About these data: all values are estimated by a machine-learned model of the named method and are neither calculated nor measured. Some random noise has been added.

ML-predicted r2SCAN predicts the interfacial segregation energy for Ge on a host lattice site placed at the W5Si3-on-Si(111) interface (remark: an idealized interface) to be -0.1 eV.
Within ML-predicted HSE06, the neutral binding energy (referenced to the two isolated neutral defects, positive if pairing is favoured) for Na at an interstitial site immediately neighbouring Nb occupying one Cu site in cuprite Cu2O comes to 1.8 eV.
In the case of a pair of adjacent defects in ZnTe comprising an interstitial Li atom and Sb occupying one Zn site, the pair binding energy (energy of the isolated neutral defects minus that of the neutral pair) from ML-predicted HSE06 is about 0.48 eV.
For a pair of adjacent defects in SiGe (F-43m) comprising a vacant Ge site and Pd occupying one Si site, the neutral binding energy (referenced to the two isolated neutral defects, positive if pairing is favoured) at the ML-predicted HSE06 level of theory is 2.18 eV.
If ML-predicted r2SCAN is used for an interface between Y2Au and SiGe(110) containing a single H interstitial (remark: an idealized interface), the resulting segregation energy (minimum dopant energy over interface sites minus its energy within the semiconductor) is about -1.9 eV.
The separation energy per unit area (after relaxation, impurity kept on the side that minimizes the energy) obtained with ML-predicted r2SCAN+rVV10 for rhombohedral MoB2-type MoB2(10-14) covered first with S at an areal density of 8.6 nm^-2 and then with Au(001) (remark: this method has passed no lab check, and failed one on pairs that react) is about 0.4 J/m2.
The incremental interstitial binding energy for the complex formed when the H interstitial joins a cluster of one Zn substituted next to a vacancy in Ge (remark: all defects neutral), according to ML-predicted HSE06, is 2.00 eV.
The ML-predicted r2SCAN value of the interfacial dopant segregation energy for an interface between VIr and Si(111) containing an extra S atom between lattice sites (remark: an idealized interface) is -2.0 eV.
As for the first-neighbour pair formed by the Br-on-Si substitution and C at an interstitial site in Si, the neutral binding energy (referenced to the two isolated neutral defects, positive if pairing is favoured) with ML-predicted HSE06 comes out at 1.3 eV.
Estimated pair binding strength (energy by which the neutral pair lies below its separate neutral constituents) for the nearest-neighbour pair of the Fe_In substitutional defect and B substituting for In in InGaAs2 (ML-predicted HSE06): -0.17 eV.
In this work, the relaxed work of separation for RuAl(110) on ScB2(10-11) (aluminium diboride structure) with 6.0 atoms/nm² of N trapped beneath the film (remark: not checked against measurements) at the ML-predicted r2SCAN level is 2.6 J/m².
Our ML-predicted HSE06 estimate of the association energy (energy released on pairing, with all species neutral) for cuprite Cu2O containing the Sb-on-O substitution and interstitial H as nearest neighbours is 1.4 eV.
The defect-pair binding energy for O at an interstitial site as a nearest neighbour of a substitutional Cu atom in silicon (remark: all defects neutral), according to ML-predicted HSE06, is about 0.6 eV.
When a vacancy decorated with one Ge and two Te on adjacent substitutional sites in silicon is treated with ML-predicted HSE06, the total binding energy (neutral cluster relative to all its separate neutral parts, positive if bound) is about 6.2 eV.
Method: ML-predicted HSE06; property: neutral-state binding energy; structure: Mg occupying one Ge site and As substituting for Ge in adjacent positions in the Ge lattice; value: about 1.9 eV.
